ML-DFT-HSE06 gives the (101) surface of ZnAl2S4 in Fmm2 (from the bulk band edges) a VBM depth below vacuum of 7.4 eV. ML-DFT-HSE06 predicts that orthorhombic CrAsO4(011) surface in Cmcm (from the bulk band edges) has a VBM depth below vacuum of 8.7 eV. ML-r2SCAN+U gives rhombohedral Ca3NiGeO6(11-20) surface in R-3c (from the bulk band edges) a VBM depth below vacuum of 4.0 eV. ML-DFT-r2SCAN gives monoclinic Ag3MgF6(001) surface in P2_1/c (from the bulk band edges) a VBM depth below vacuum of 6.5 eV.